Surrogate-model predictions (not calculations):

C24H28N4O14 in P1, interstitial O, in the growth that favours it most
functional: ML-r2SCAN with HSE06 band edges
remark: further charges may be stable
formation energy with Fermi level in mid gap: 1.71 eV

MoC(10-11)/K2Pt(111) contact
functional: ML-r2SCAN+rVV10 with HSE06 band edges
remark: this method failed a lab check
electron barrier: -0.06 eV

SnS2(0001)/Rb2SnCl6(111) stack
functional: ML-r2SCAN+rVV10
remark: this method failed a lab check
work of separation: 0.24 J/m²

GaSr3O2 in Pmmn, (102) surface plane
functional: ML-RPBE
adsorption energy of H by RPBE: -0.57 eV

HfS2(0001) deposited on YSF(10-10)
functional: ML-r2SCAN+rVV10 with HSE06 band edges
valence offset (film less substrate): 0.12 eV

β-Ga2O3/β-Al0.5In0.5GaO3 on β-In0.25Ga1.75O3(001)
functional: an ML model of a dielectric-dependent hybrid with spin–orbit coupling
remark: this method failed a lab check
electron barrier from the first layer into the second: 0.06 eV

Cs3KHf2O6 in P-1
functional: ML-DFT-r2SCAN
shear modulus: 16.0 GPa

Ag3Zn2Y9Ge12B3 in P-6m2
functional: ML-DFT-r2SCAN
estimated band gap: 0.00 eV